* Zn0.9375Mg0.0625Te/In0.4375Al0.5625As interface, coherently strained to (110)-oriented InAs: ML-HSE06 with spin–orbit coupling (remark: this method failed a lab check) hole barrier from the first layer into the second 0.00 eV
* Hf(10-11)/ZrSe3(001) stack: ML-r2SCAN+rVV10 (remark: this method failed a lab check) work of separation 3.07 J/m²
* Sn3AgCu11 (space group C2/m, no. 12): ML-DFT-r2SCAN energy of formation 0.06 eV/atom
* AsN9(30-2) (space group P21/c, no. 14): ML-r2SCAN+rVV10 ionization energy 7.19 eV
* Al7VCu2W8 (space group P-6), (11-24) surface: ML-DFT-PBEsol work function 4.51 eV
* ScAgSrF6 (space group P-31c, no. 163): ML-DFT-HSE06 electronic permittivity 2.14
* N-terminated diamond(110)–Ni3Sn4 interface: ML-r2SCAN with HSE06 band edges (remark: this method failed a lab check) electron barrier 2.32 eV
* amorphous In0.62As0.38 alloy: ML-r2SCAN with HSE06's shift (remark: a learned potential made the glass; this method failed a lab check) predicted Tauc gap 0.48 eV
* NbInO3 (space group I-4, no. 82): ML-r2SCAN+rVV10 mean electron mass 0.94 m_e
* Hf5C3In2 (space group I4/mmm): ML-DFT-r2SCAN predicted band gap 0.00 eV
* Co6Nb3NdSe10 (space group Pm-3m, no. 221): ML-r2SCAN+rVV10 energy of formation -0.65 eV/atom
* FeCo2 (space group Cmcm): ML-DFT-r2SCAN plasma frequency 7.18 eV